Surrogate-model predictions

| compound | symmetry | case | method | result |
|---|---|---|---|---|
| monoclinic ZrO2 | P21/c | substitutional Fe on the Zr site immediately neighbouring a single H interstitial | ML-estimated HSE06 | binding energy (positive if they attract) (Fe_Zr(-2) + H_i(-1) → Fe_Zr–H_i(-3)) -0.22 eV |
| wurtzite AlN | P63mc | substitutional Hf on the Al site as a nearest neighbour of the Mn-on-Al substitution | ML-predicted HSE06 | binding energy (positive if they attract) (Fermi level at the conduction band's bottom) 0.4 eV |